Rough figures, taken from calculations and perturbed at random.

We report the approximate DFT-HSE06 binding energy (positive if they attract) (Ga_Si(0) + Mg_Si(0) → Ga_Si–Mg_Si(0)) for gallium replacing silicon neighboring magnesium replacing silicon (Ga_Si–Mg_Si) in quartz (silica) (P3221, #154) (remark: the host may rearrange around Mg_Si(0)) as 1.9 eV.
The value we adopt for the approximate DFT-HSE06 binding energy (positive if they attract) (N_O(+1) + F_i(-1) → N_O–F_i(0)) of nitrogen replacing oxygen neighboring fluorine in an interstitial position (N_O–F_i) in monoclinic zirconia (remark: N_O–F_i(0) can rearrange into a lower defect; N_O–F_i can rearrange into a lower defect; F_i can rearrange into a lower defect) is about 0.91 eV.
We consider strontium replacing hafnium neighboring tungsten replacing hafnium (Sr_Hf–W_Hf) in monoclinic hafnium oxide (P21/c, #14), for which the approximate PBE0 binding energy (positive if they attract) (Sr_Hf(-2) + W_Hf(+2) → Sr_Hf–W_Hf(0)) is about 1.36 eV.
The approximate DFT-r2SCAN functional places the binding energy (positive if they attract) (Si_Zr(0) + v_O(+2) → Si_Zr–v_O(+2)) for silicon replacing zirconium neighboring an oxygen vacancy defect (Si_Zr–Vac_O) in baddeleyite (zirconia) at about 1.4 eV.
Based on approximate DFT-HSE06, the binding energy (positive if they attract) (Fermi level at mid-gap) for Mg on Zn's site next to a vacancy of In in InGaZnO4 (P2/m, an ordered alloy) (remark: Mg_Zn–v_In(-2) can rearrange into a lower defect; Mg_Zn–v_In can rearrange into a lower defect) is estimated at about -0.21 eV.
The approximate DFT-HSE06 functional places the binding energy (positive if they attract) (As_Ga(0) + C_As(-1) → As_Ga–C_As(-1)) for an arsenic-on-gallium antisite neighboring carbon replacing arsenic (As_Ga–C_As) in gallium arsenide (GaAs) at about 0.05 eV.
Note on magnesium replacing boron neighboring a boron vacancy defect (Mg_B–Vac_B) in h-boron nitride (remark: Mg_B–v_B(-4) may not be converged; Mg_B–v_B can rearrange into a lower defect; v_B(-3) may not be converged; v_B can rearrange into a lower defect): binding energy (positive if they attract) (Mg_B(-1) + v_B(-3) → Mg_B–v_B(-4)) with approximate DFT-HSE06 is 0.0 eV.
Turning to Be on Ga's site next to C on As's site in CuAu-I ordered InGaAs2 (P-4m2, an ordered alloy), the approximate DFT-r2SCAN binding energy (positive if they attract) (Be_Ga(-1) + C_As(-1) → Be_Ga–C_As(-2)) amounts to -0.2 eV.
Approximate DFT-HSE06 predicts the binding energy (positive if they attract) (Fermi level at the conduction band's bottom) for an oxygen vacancy defect neighboring a tin vacancy defect (Vac_O–Vac_Sn) in rutile tin dioxide (P42/mnm, #136) (remark: v_O–v_Sn can rearrange into a lower defect; v_Sn(-4) may not be converged; v_Sn can rearrange into a lower defect) to be 3.82 eV.
Within the approximate DFT-r2SCAN approximation, the binding energy (positive if they attract) (W_Mo(0) + v_S(0) → W_Mo–v_S(0)) for tungsten replacing molybdenum neighboring a sulfur vacancy defect (W_Mo–Vac_S) in molybdenite (molybdenum disulfide) (P63/mmc, #194) takes the value -0.2 eV.
We consider nitrogen replacing oxygen neighboring hydrogen in an interstitial position (N_O–H_i) in hafnium silicate (HfSiO4) (I41/amd, #141) (remark: N_O–H_i(-2) is lower with its parts further apart), for which the approximate PBE0 binding energy (positive if they attract) (N_O(-1) + H_i(-1) → N_O–H_i(-2)) is about -0.92 eV.
With exchange and correlation described by approximate DFT-HSE06, the binding energy (positive if they attract) (Ca_Y(0) + Hf_Y(+1) → Ca_Y–Hf_Y(+1)) for calcium replacing yttrium neighboring hafnium replacing yttrium (Ca_Y–Hf_Y) in cubic yttrium oxide is about -0.22 eV.
Approximate PBE0 predicts the binding energy (positive if they attract) (Sr_Hf(-2) + Y_Hf(-1) → Sr_Hf–Y_Hf(-3)) for strontium replacing hafnium neighboring yttrium replacing hafnium (Sr_Hf–Y_Hf) in ordered Hf0.5Zr0.5O2 (Pc, #7, an ordered alloy) to be -0.58 eV.
The approximate DFT-HSE06 functional places the binding energy (positive if they attract) (C_N(0) + Si_B(+1) → C_N–Si_B(+1)) for carbon replacing nitrogen neighboring silicon replacing boron (C_N–Si_B) in h-boron nitride (P63/mmc, #194) at about -0.12 eV.
